Rough figures, taken from calculations and perturbed at random.

The approximate HSE06 result for the migration barrier (along [1 0 0]) of Hf migration by the interstitial mechanism in ZrO2 (P21/c, monoclinic, charge +2) is 2.66 eV.
In the approximate r2SCAN description of Br_i diffusion in garnet Y3Al5O12 (singly positive), the migration barrier (in all three dimensions) is 1.43 eV.
Q: What is the approximate r2SCAN migration barrier (in all three dimensions) for B_i diffusion in diamond-cubic Si (singly positive)? A: 1.07 eV.
The approximate r2SCAN prediction for the migration barrier (in all three dimensions) of Ni migration by the interstitial mechanism in SiC (F-43m, 3C, charge 0) is about 2.23 eV.
Approximate r2SCAN | the fluorine–vacancy pair moving on the oxygen sublattice in θ-Al2O3 (singly positive) (remark: At the highest saddle the closed shell isn't the lowest electronic state) | migration barrier (along [0 1 0]) | about 4.09 eV
Here the migration barrier (along [0 1 0]) for Ni_i diffusion in β-Ga2O3 (doubly positive, unpaired electrons: 2) is given by approximate r2SCAN as 0.70 eV.
Approximate HSE06 puts the migration barrier (within the (0 0 1) plane) for Br migration by the interstitial mechanism in MoS2 (P63/mmc, bulk 2H, charge -1) (remark: r2SCAN's barrier changed by -0.31 eV from the smaller supercell to the larger, so it may not be converged in the cell's size) at about 1.24 eV.
For Ar_i diffusion in monoclinic HfO2 (net charge 0), approximate r2SCAN gives the migration barrier (within the (1 0 0) plane) as 2.20 eV.
Going by approximate r2SCAN, the migration barrier (in all three dimensions) for Al migration by the vacancy mechanism in SiC (F-43m, 3C, on Si's site, paired with a vacancy of Si, charge -1) (remark: The program warned of excitonic_instability at the lowest form or on the highest hop, so an electronic state may not be the lowest; At the highest saddle the closed shell isn't the lowest electronic state; If the spin changes on the way, to 2 unpaired electrons, the barrier in r2SCAN could be as low as 4.79 eV; If the spin changes on the way, to 2 unpaired electrons, the barrier in HSE06 could be as low as 5.42 eV) should be about 5.15 eV.
The approximate r2SCAN number for the migration barrier (within the (0 0 1) plane) of In migration by the interstitial mechanism in ZnO (P63mc, wurtzite, charge +3) (remark: r2SCAN's barrier changed by +0.34 eV from the smaller supercell to the larger, so it may not be converged in the cell's size) is 1.33 eV.
The approximate r2SCAN migration barrier (within the (0 0 1) plane) for the cobalt–vacancy pair moving on the tantalum sublattice in WC-type TaN is 2.80 eV.
The migration barrier (along [0 0 1]) for Au migration by the interstitial mechanism in HfO2 (Pca21, polar orthorhombic, charge +3), according to approximate r2SCAN, is about 2.4 eV.
In the approximate HSE06 description of Cu migration by the interstitial mechanism in Ga2O3 (C2/m, β-phase, charge +1), the migration barrier (along [0 1 0]) is 0.05 eV.
The migration barrier (along [0 0 1]) obtained with approximate HSE06 for Al_i diffusion in polar orthorhombic HfO2 (triply positive) (remark: 1 of the search's elastic bands or relaxations gave no result, which could hide a lower path) is about 2.5 eV.
The migration barrier (in all three dimensions) obtained with approximate HSE06 for interstitial vanadium diffusion in zinc blende InP (triply positive, unpaired electrons: 2) (remark: The program warned of excitonic_instability at the lowest form or on the highest hop, so an electronic state may not be the lowest) is 1.54 eV.
Density functional theory with approximate HSE06 puts the migration barrier (within the (0 0 1) plane) for In_i diffusion in wurtzite ZnO (triply positive) (remark: r2SCAN's barrier changed by +0.34 eV from the smaller supercell to the larger, so it may not be converged in the cell's size) at about 1.2 eV.
For Zr migration by the vacancy mechanism in SnO2 (P42/mnm, rutile, on Sn's site, paired with a vacancy of Sn, charge -4), the migration barrier (in all three dimensions) at the approximate HSE06 level of theory is about 3.9 eV.
